Formula; Method; Remark; Estimated energy gap excluding band tails [eV]
Si35S50Te15 glass; ML-r2SCAN+D3; a learned potential made the glass; 2.35